Every entry in this file is a machine-learned estimate of what the listed functional would return, not a calculated or measured result. Some random noise has been added.

Using ML-r2SCAN, we find that the interface segregation energy (lowest-energy interface site minus semiconductor bulk site) for Sn at a site normally held by Si at the boundary between Si(001) and a film of LaZn (remark: an idealized interface) is -0.8 eV.
As for the Na interstitial directly beside one C atom in place of a host As atom in BAs (F-43m), the pair dissociation energy (energy needed to split the neutral pair into isolated neutral defects) with ML-HSE06 comes out at 2.0 eV.
Result for N on a host lattice site at the boundary between Ge(001) and a film of PtGe2 (remark: an idealized interface), ML-r2SCAN level, interface segregation energy: -1.55 eV.
ML-HSE06 defect-pair binding energy (all species neutral, positive for attraction) for Pd substituting for Ge and the Se_Ge substitutional defect on neighbouring sites in SiGe: 1.6 eV.
